Surrogate-model predictions (not simulated directly).

| Formula | Symmetry | Method | Remark | Result |
|---|---|---|---|---|
| (010) orthorhombic CrHo2S4 surface | Pca21 | ML-r²SCAN+rVV10 | 4f levels left out | VBM depth below vacuum 5.04 eV |
| Cu(111)/monolayer SnS2 contact | - | ML-r²SCAN+rVV10 | - | Wad (unrelaxed) 1.96 J m⁻² |